# A fitted model's guesses for known or invented materials

Compound	Space group	System	Method	Remark	Result
Sr3ScInSb4	Pnnm	interstitial In	ML-DD-RSH-CAM	further charges may be stable	donor level (0/+) above E<sub>v</sub> 0.87 eV
a-HfO2-La2O3-Nb2O5-SiO2 (molar ratio 70.8:14.9:9.3:5)	-	-	ML-r²SCAN with HSE06's shift	a learned potential made the glass; this method failed a lab check	predicted optical gap E<sub>opt</sub> from Tauc extrapolation 4.62 eV